Estimated by a model fitted to DFT

* Re(0001) in contact with delafossite-structured PdCoO<sub>2</sub>(01−12): ML-r²SCAN+rVV10 (remark: this method has passed no lab check, and failed one on pairs that react) W<sub>sep</sub> 2.81 J/m^2
* tetragonal PdHg(111)/cubic YSe(100) interface: ML-r²SCAN+rVV10 W<sub>sep</sub> 1.92 J/m^2
* cubic SrPd<sub>2</sub>(100)/orthorhombic PdSi(011) interface: ML-r²SCAN+rVV10 W<sub>sep</sub> 2.77 J/m^2
* Pmmn Cu3Al(100) on R-3m KNdTe2(0001): ML-r²SCAN+rVV10 (remark: this method failed a lab check: work of separation) W<sub>sep</sub> 0.37 J/m^2
* fcc Rh(111)/orthorhombic AuSn<sub>4</sub>(001) interface: ML-r²SCAN+rVV10 W<sub>sep</sub> 2.68 J/m^2
* rhombohedral LiPb(11-20)/hexagonal AuSn(0001) interface: ML-r²SCAN+rVV10 W<sub>sep</sub> 1.65 J/m^2
* P63/mmc Hf(10-10) on Fddd Ag2SO4(111): ML-r²SCAN+rVV10 (remark: this method failed a lab check: work of separation) W<sub>sep</sub> 3.14 J/m^2
* rutile IrO<sub>2</sub>(100)/tetragonal Ta<sub>3</sub>B<sub>2</sub>(100) interface: ML-r²SCAN+rVV10 W<sub>sep</sub> 4.82 J/m^2
* fluorite-type RaF<sub>2</sub>(111)/cubic Si(111) interface: ML-r²SCAN+rVV10 W<sub>sep</sub> 1.45 J/m^2
* B20 PdGa(100)/trigonal Li<sub>2</sub>CeP<sub>2</sub>(0001) interface: ML-r²SCAN+rVV10 (remark: this method failed a lab check: work of separation) W<sub>sep</sub> 1.16 J/m^2
* 413 MAX phase AlTi<sub>4</sub>N<sub>3</sub>(0001)/tetragonal Zr<sub>2</sub>Ni(110) interface: ML-r²SCAN+rVV10 W<sub>sep</sub> 3.94 J/m^2
* CuZn(110) in contact with Co2Si-structured Ni<sub>2</sub>Si(101): ML-r²SCAN+rVV10 (remark: this method has passed no lab check, and failed one on pairs that react) W<sub>sep</sub> 3.1 J/m^2
* hexagonal SrPd<sub>5</sub>(10-10)/L12 CuAu<sub>3</sub>(110) interface: ML-r²SCAN+rVV10 W<sub>sep</sub> 2.98 J/m^2
* cubic La(100)/cubic Laves phase NdPt<sub>2</sub>(110) interface: ML-r²SCAN+rVV10 W<sub>sep</sub> 3.19 J/m^2
* trigonal Sc<sub>2</sub>C(0001)/perovskite PrScO<sub>3</sub>(001) interface: ML-r²SCAN+rVV10 (remark: this method failed a lab check: work of separation) W<sub>sep</sub> 2.13 J/m^2
* tetragonal TiGa<sub>3</sub>(101)/fluorite-type PtIn<sub>2</sub>(111) interface: ML-r²SCAN+rVV10 W<sub>sep</sub> 1.88 J/m^2
* marcasite-type NiSb<sub>2</sub>(010)/cubic GaN(110) interface: ML-r²SCAN+rVV10 (remark: this method failed a lab check: work of separation) W<sub>sep</sub> 0.89 J/m^2
* P4132 Mo3Al2C(100) on Pnma Sr3SiO(010): ML-r²SCAN+rVV10 (remark: this method failed a lab check: work of separation) W<sub>sep</sub> 2.16 J/m^2
* tetragonal Pd<sub>4</sub>S(001)/cubic ScPd<sub>3</sub>(110) interface: ML-r²SCAN+rVV10 W<sub>sep</sub> 3.74 J/m^2
* rhombohedral CsICl<sub>2</sub>(10-11)/cubic NbRuSb(110) interface: ML-r²SCAN+rVV10 W<sub>sep</sub> 2.16 J/m^2
* tetragonal Ta<sub>2</sub>Si(101)/orthorhombic AgCu<sub>2</sub>PS<sub>4</sub>(010) interface: ML-r²SCAN+rVV10 (remark: this method failed a lab check: work of separation) W<sub>sep</sub> 2.48 J/m^2
* hexagonal Ti<sub>2</sub>InN(0001)/hexagonal Hf<sub>5</sub>Ge<sub>3</sub>(10-11) interface: ML-r²SCAN+rVV10 W<sub>sep</sub> 3.56 J/m^2
* La(111) in contact with C-terminated antiperovskite-structured Ti<sub>3</sub>AlC(111): ML-r²SCAN+rVV10 (remark: this method has passed no lab check, and failed one on pairs that react) W<sub>sep</sub> 3.03 J/m^2
* Pm-3m NdZn(110) on P63/mmc V2AlC(0001): ML-r²SCAN+rVV10 W<sub>sep</sub> 3.3 J/m^2
* hexagonal Ru(0001)/tetragonal FePt(001) interface: ML-r²SCAN+rVV10 W<sub>sep</sub> 5.17 J/m^2
* 413 MAX phase AlTi<sub>4</sub>N<sub>3</sub>(0001)/orthorhombic Pd<sub>3</sub>Te<sub>2</sub>(110) interface: ML-r²SCAN+rVV10 W<sub>sep</sub> 4.01 J/m^2
* cubic TiN(100)/orthorhombic PtGe(011) interface: ML-r²SCAN+rVV10 W<sub>sep</sub> 1.33 J/m^2
* Rh(001) in contact with antifluorite-structured Na<sub>2</sub>O(110): ML-r²SCAN+rVV10 (remark: this method failed a lab check: a work of adhesion's change between two substrates) W<sub>sep</sub> 1.61 J/m^2
* B2 VTc(110)/rhombohedral KYS<sub>2</sub>(10-14) interface: ML-r²SCAN+rVV10 (remark: this method failed a lab check: work of separation) W<sub>sep</sub> 1.31 J/m^2
* body-centered tetragonal In(110)/cubic HfW<sub>2</sub>(111) interface: ML-r²SCAN+rVV10 W<sub>sep</sub> 3.73 J/m^2
* cubic ScS(100)/tetragonal Mo<sub>5</sub>Si<sub>3</sub>(101) interface: ML-r²SCAN+rVV10 W<sub>sep</sub> 2.05 J/m^2
* antifluorite Rh<sub>2</sub>P(100)/sulvanite-type Cu<sub>3</sub>VSe<sub>4</sub>(100) interface: ML-r²SCAN+rVV10 (remark: this method failed a lab check: work of separation) W<sub>sep</sub> 2.06 J/m^2